According to ML-r²SCAN, Ti3Ni7Mo2 (No. 194) has an interband contribution to ε2 at 0.5 eV of 94.

At the ML-r²SCAN level, Ca2Ni3CuSb4 (P-4m2) shows an interband contribution to ε2 at 0.5 eV of 65.

At the ML-r²SCAN level, NiCu4Mg5 (No. 123) shows an interband contribution to ε2 at 0.5 eV of 66.

At the ML-r²SCAN level, LuGaSi (No. 62) shows an interband contribution to ε2 at 0.5 eV of 78.

According to ML-r2SCAN+rVV10, Sr2NiGe (R3m) has an interband contribution to ε2 at 0.5 eV of 41.2.

At the ML-r²SCAN level, MgSn4Al3 (No. 12) shows an interband contribution to ε2 at 0.5 eV of 147.

According to ML-r²SCAN, Ir2Al2B (No. 63) has an interband contribution to ε2 at 0.5 eV of 25.0.

At the ML-r²SCAN level, Sc6Co2As (No. 71) shows an interband contribution to ε2 at 0.5 eV of 47.

At the ML-r²SCAN level, Sc2InSn (No. 38) shows an interband contribution to ε2 at 0.5 eV of 34.3.

At the ML-r²SCAN level, ZrScNbSbPd (P4/mbm) shows an interband contribution to ε2 at 0.5 eV of 51.

At the ML-r²SCAN level, Sr2Ti7In2Cu5Au4 (No. 47) shows an interband contribution to ε2 at 0.5 eV of 52.

According to ML-r²SCAN, ScRh12B6 (No. 166) has an interband contribution to ε2 at 0.5 eV of 93.

At the ML-r²SCAN level, Ca2Ag6P3 (No. 70) shows an interband contribution to ε2 at 0.5 eV of 9.8.

At the ML-r²SCAN level, La2PdB6 (No. 55) shows an interband contribution to ε2 at 0.5 eV of 43.2.

At the ML-r²SCAN level, Sr4Ga5Ge6Pd5 (No. 4) shows an interband contribution to ε2 at 0.5 eV of 72.

According to ML-r²SCAN, Ca3ScInAg12Pt2 (Ibam) has an interband contribution to ε2 at 0.5 eV of 105.

At the ML-r²SCAN level, Ba3NbAl9Mo3 (No. 128) shows an interband contribution to ε2 at 0.5 eV of 34.4.

At the ML-r²SCAN level, CoPt6Zn (No. 123) shows an interband contribution to ε2 at 0.5 eV of 76.

According to ML-r²SCAN, ErGa2 (No. 191) has an interband contribution to ε2 at 0.5 eV of 9.0.

At the ML-r²SCAN level, Ir2Al5 (No. 15) shows an interband contribution to ε2 at 0.5 eV of 24.2.

At the ML-r²SCAN level, MoNb2Ir (No. 123) shows an interband contribution to ε2 at 0.5 eV of 58.

At the ML-r2SCAN+rVV10 level, BaTi3Bi4 (No. 69) shows an interband contribution to ε2 at 0.5 eV of 21.9.

At the ML-r²SCAN level, Ti15In6Ga9Co10 (No. 69) shows an interband contribution to ε2 at 0.5 eV of 41.2.

According to ML-r²SCAN, Ti3Mn2In10SnPd8 (No. 123) has an interband contribution to ε2 at 0.5 eV of 70.

At the ML-r²SCAN level, Cu9In4 (No. 87) shows an interband contribution to ε2 at 0.5 eV of 60.

At the ML-r²SCAN level, Ti3Sn2N (No. 83) shows an interband contribution to ε2 at 0.5 eV of 58.

According to ML-r2SCAN+rVV10, Sr2Cu2SbP (P-6m2) has an interband contribution to ε2 at 0.5 eV of 0.343.

At the ML-r²SCAN level, BaPdSn2 (No. 166) shows an interband contribution to ε2 at 0.5 eV of 13.9.

According to ML-r²SCAN, ZrCoNi4 (No. 216) has an interband contribution to ε2 at 0.5 eV of 90.

At the ML-r²SCAN level, Ca2GaNi3 (No. 44) shows an interband contribution to ε2 at 0.5 eV of 60.

At the ML-r²SCAN level, Ca2RhAu3Ga4 (No. 115) shows an interband contribution to ε2 at 0.5 eV of 83.

According to ML-r²SCAN, CaMgAu2Zn2 (No. 164) has an interband contribution to ε2 at 0.5 eV of 47.